Surrogate-model predictions

Compound & Functional & Remark & Work of separation [J/m²] \\
\hline
cubic LaPt2(110)/cubic BAs(110) stack & surrogate r2SCAN+rVV10 & this method failed a lab check: work of separation & 2.16 \\
Fm-3m Cu(110) on Fd-3m MgCu2(100) & surrogate r2SCAN+rVV10 & - & 2.93 \\
Fm-3m CaO(100) on Fd-3m La2Sn2O7(100) & surrogate r2SCAN+rVV10 & - & 1.21 \\
Fm-3m NbN(100) on P63/mmc YCuO2(11-22) & surrogate r2SCAN+rVV10 & this method failed a lab check: work of separation & 1.55 \\
Im-3m W(110) on Pm-3m LuPd(100) & surrogate r2SCAN+rVV10 & - & 3.72 \\
Fddd TiSi2(010) on R-3m RbNdSe2(10-14) & surrogate r2SCAN+rVV10 & this method failed a lab check: work of separation & 0.8 \\
orthorhombic PtSi(011)/fcc Au(100) stack & surrogate r2SCAN+rVV10 & - & 2.47 \\
B20 PdGa(110)/hexagonal Ti(10-10) stack & surrogate r2SCAN+rVV10 & - & 3.83 \\
Cmcm TaB(001) on Fm-3m Co(111) & surrogate r2SCAN+rVV10 & - & 4.31 \\
tetragonal CoPt(101)/tetragonal AlInAs2(100) [zincblende (110)] stack & surrogate r2SCAN+rVV10 & this method failed a lab check: work of separation & 2.11 \\
rhombohedral NaNO3(0001)/cubic SrCl2(111) stack & surrogate r2SCAN+rVV10 & - & 0.4 \\
tetragonal ZrO2(001)/tetragonal ZnGa2S4(100) stack & surrogate r2SCAN+rVV10 & - & 1.06 \\